Throughout this document, values are a machine-learned model's estimates of what the named functional would produce, not calculations or measurements. Some random noise has been added.

In this work, the E_b (energy cost of separating the pair) for neutral pair from neutral constituents for Niᵢ–N_O in C-type Y₂O₃ at the ML-estimated HSE06 level is 4.3 eV.
Density functional theory with ML-estimated HSE06 puts the binding energy of the complex (positive means attraction) for neutral defects for the (Ni_i–W_Ge) defect complex in zinc-blende SiGe (ordered alloy structure) at 2.5 eV.
Entry for the Sc_i–Pd_i complex in zinc blende SiGe (ordered alloy structure): ML-estimated HSE06 pair binding energy (> 0 is attractive) for neutral pair from neutral constituents = 1.16 eV.
At the ML-estimated r2SCAN+rVV10 level, the relaxed adhesion energy (work per area to split the interface, minimized over which surface keeps the impurity) for Ag(111) deposited over 7.6 oxygen atoms per square nanometre on VSi2(11-21) (remark: this method has passed no lab check, and failed one on pairs that react) is about 1.30 J m-2.
ML-estimated r2SCAN predicts the segregation energy per atom (most stable interface position minus a position inside the semiconductor) for CoSi2 on Ge(111) with the antimony-on-Ge substitution at the interface (remark: an idealized interface) to be -1.13 eV.
Question: For a vacant site bordered by two N in substitutional positions in diamond cubic elemental silicon with an extra niobium atom between lattice sites attached, what is the attachment energy (one extra neutral interstitial joining a neutral cluster, positive if bound) in ML-estimated HSE06? Answer: 2.3 eV.
We consider V(110) bonded to LaAlO3(11-20) with oxygen at a dose of 9.9e14 cm^-2 in between (remark: this method failed a lab check: a work of adhesion's change between two substrates), for which the ML-estimated r2SCAN+rVV10 impurity-modified work of separation is 1.9 J m-2.
With exchange and correlation described by ML-estimated HSE06, the binding energy (neutral defects, isolated defects minus complex) for Na on Si's site next to Ni on Ge's site in zinc-blende SiGe (F-43m, an ordered alloy) is about 1.7 eV.
For the defect in Ge made by adding the F_i defect to a vacant site bordered by two Ga in substitutional positions (remark: all defects neutral), the stepwise interstitial binding energy expected from ML-estimated HSE06 is 2.6 eV.
With exchange and correlation described by ML-estimated HSE06, the pair binding energy for neutral defects (isolated defects minus complex) for the complex formed by interstitial Zr and a substitutional P atom in diamond-cubic germanium (Fd-3m) is 0.70 eV.
Evaluating the work of separation (relaxed separated slabs minus the joined interface, per unit area, with the impurity on its preferred side) for the Mg(0001)/Mo2C(111) interface after the addition of 5.1 atoms of aluminum per square nanometre (remark: this method has passed no lab check, and failed one on pairs that react) with ML-estimated r2SCAN+rVV10 gives 2.45 J m-2.
The ML-estimated HSE06 prediction for the attachment energy (one extra neutral interstitial joining a neutral cluster, positive if bound) of one molybdenum atom in an interstitial position trapped by a monovacancy with four S substituted in its first shell in diamond cubic Si (Fd-3m) is about 0.7 eV.
The value we adopt for the ML-estimated HSE06 binding energy (positive if they attract) (between neutral defects) of interstitial Au next to interstitial Mo in rutile TiO2 (P42/mnm) is 1.8 eV.
For a layer of Pt(001) on a substrate of La2SiO5(100) with magnesium at 0.62 monolayer coverage sandwiched between them (remark: this method failed a lab check: a work of adhesion's change between two substrates), the ML-estimated r2SCAN+rVV10 work of separation after relaxation is about 2.2 J m-2.
